These notes report only estimates from a machine-learned model of what the named methods would give, not calculations or measurements. Some random noise has been added.

Checked the ML-predicted DFT-HSE06 interstitial trapping energy (energy before capture minus energy after, neutral charge states throughout) for a vacancy decorated with two Ge on adjacent substitutional sites in diamond cubic Si (Fd-3m) with a single W interstitial attached and got 3.0 eV.
In ML-predicted DFT-HSE06, the incremental binding energy (separate cluster and interstitial minus the combined complex, all neutral) associated with the Cr interstitial held at the dopant-decorated vacancy Ge3V in diamond cubic Si (Fd-3m) is 3.06 eV.
ML-predicted DFT-HSE06 puts the binding energy (positive if they attract) (between neutral defects) for a complex of an interstitial Ni atom and W on the Si site in zincblende SiGe (alloy in an ordered configuration) at about 1.30 eV.
Modelling the complex formed when the Fe_i defect joins the vacancy-dopant cluster Sn2V in Si-I with ML-predicted DFT-HSE06, one finds that the trap binding energy (last interstitial only, all species neutral, positive if trapped) is 2.4 eV.
The ML-predicted DFT-HSE06 result for the binding energy of the complex (> 0 is attractive) for neutral pair from neutral constituents of the W–Li complex (W_i–Li_Si) in zinc blende Si0.5Ge0.5 (atomically ordered alloy) is 2.2 eV.
Property: neutral-interstitial binding energy; system: an extra Co atom between lattice sites held at a vacancy whose nearest neighbours include two As in diamond cubic Si (Fd-3m); ML-predicted DFT-HSE06 value: about 3.25 eV.
Within ML-predicted DFT-HSE06, the Eb (energy cost of separating the pair) for neutral pair from neutral constituents for yttrium on a lattice site paired with sodium on a lattice site (YSi–NaSi) in silicon-I comes to 3.1 eV.
When a monovacancy with one Al and three Sb substituted in its first shell in diamond-cubic Ge (Fd-3m) is treated with ML-predicted DFT-HSE06, the total binding energy (fully separated minus clustered, neutral charge states throughout) is 5.11 eV.
The value we adopt for the ML-predicted DFT-HSE06 interstitial-to-cluster binding energy of the complex formed when Sc at an interstitial site joins a complex of one vacancy and one S on adjoining lattice sites in diamond cubic Si (Fd-3m) (remark: all defects neutral) is 3.4 eV.
